{"formula": "Sr₉Li₂Ca₉TlPd₃", "sg": "C2/m", "xc": "ML-r2SCAN", "ρλ product along the best axis [×10⁻¹⁶ Ω m²]": 30.3}
{"formula": "P63/mmc Dy(10-10) on Pnma YF3(111)", "xc": "ML-r2SCAN+rVV10 with HSE06 band edges", "remark": "this method failed a lab check; 4f levels left out", "hole Schottky barrier [eV]": 7.73}
{"formula": "CdFeBiBSeS₄", "sg": "Fdd2", "xc": "ML-r2SCAN+rVV10 and r2SCAN", "frequency of the strongest IR mode [cm-1]": 734}
{"formula": "actinium titanium oxide (Ac₂TiO₅)", "sg": "Pnma", "xc": "ML-r2SCAN", "universal anisotropy": 0.34}